Approximate values from a learned model for known or invented materials:

an ML model of a learned potential predicts that melt-quenched amorphous (SiO₂)₀.₇₇₃(Al₂O₃)₀.₂₂₇ has a density ρ of 2.4 g/cm³. an ML model of a learned potential gives melt-quenched amorphous Ge₁₈Si₁₄As₂₀Te₃₆Se₁₂ (at.%) a density ρ of 4.6 g/cm³. an ML model of a learned potential predicts that amorphous Si63La31Ti6 oxide has a density ρ of 3.7 g/cm³. an ML model of a learned potential predicts that melt-quenched amorphous (MgO)₀.₅₂₂(SiO₂)₀.₃₉₁(Al₂O₃)₀.₀₈₇ has a density ρ of 2.7 g/cm³. an ML model of a learned potential predicts that melt-quenched amorphous Ge₆₁Si₁₀Sb₈Te₆Se₁₅ (at.%) has a density ρ of 4.8 g/cm³. an ML model of a learned potential predicts that melt-quenched amorphous (Al₂O₃)₀.₄₃₉(MgO)₀.₂₇₃(SiO₂)₀.₁₈₇(TiO₂)₀.₁₀₁ has a density ρ of 2.8 g/cm³. an ML model of a learned potential gives melt-quenched amorphous Si₇As₈Te₂₄Se₆₁ (at.%) a density ρ of 4.4 g/cm³. an ML model of a learned potential gives melt-quenched amorphous Sb₅₄Se₄₆ (at.%) a density ρ of 5.5 g/cm³.